# Properties predicted by machine learning for possibly hypothetical materials

| Formula | Theory | Remark | Effective workfunction Φ_eff [eV] |
|---|---|---|---|
| crystalline Ti3HfN4/ZrO2 interface, with 7 O/nm² at the interface | ML-DFT-r2SCAN | a learned potential made the glass; this method failed a lab check | 4.95 |